Surrogate-model predictions

α-Al2O3 [R-3c], vacancy of Al next to interstitial Na by surrogate DFT-HSE06 -> E_bind for Fermi level in the middle of the gap (positive means attraction) 2.83 eV
monoclinic hafnia, nearest-neighbor Ca_Hf–Mn_Hf pair by surrogate DFT-HSE06 -> E_bind for Ca_Hf× + Mn_Hf• ⇌ (Ca_Hf–Mn_Hf)• (positive means attraction) 0.6 eV